These calculated values have been blurred a little, so none is exact

{"formula": "hexagonal La2O3", "sg": "P-3m1", "case": "Si occupying one La site next to the Si-on-La substitution", "xc": "approximate HSE06", "+3/+2 ionization level above the VBM [eV]": 0.54}
{"formula": "baddeleyite (ZrO2)", "case": "Ga on Zr's site next to interstitial F", "xc": "approximate HSE06", "transition level above valence band (0/-2) [eV]": 1.88}
{"formula": "cubic BAs", "sg": "F-43m", "case": "B vacancy beside Si replacing a B atom", "xc": "approximate HSE06", "0/-1 charge-state transition energy above the VBM [eV]": 1.04}
{"formula": "bixbyite Y2O3", "case": "Ge_Y substitutional defect adjacent to substitutional N on the O site", "xc": "approximate HSE06", "0/-2 level relative to the VBM [eV]": 4.78}
{"formula": "m-HfO2", "case": "La on Hf's site next to interstitial Cu", "xc": "approximate HSE06", "E(0/-2) − E_VBM [eV]": 5.6}
{"formula": "α-quartz SiO2", "case": "As_Si substitution", "xc": "approximate HSE06", "location of ε(+1/-1) above the valence band edge [eV]": 4.52}
{"formula": "β-Si3N4", "case": "H atom at an interstitial site beside Ti on the Si site", "xc": "approximate HSE06", "remark": "some electrons of Ti_Si–H_i(-3) may be the host's own", "(-2/-3) level measured from the valence band maximum [eV]": 5.83}
{"formula": "HfZrO4", "sg": "Pc", "case": "Ta on Hf's site, an ordered alloy", "xc": "approximate HSE06", "remark": "some electrons of Ta_Hf(-3) may be the host's own; some electrons of Ta_Hf(-4) may be the host's own", "thermodynamic -3/-4 level above the valence band [eV]": 5.39}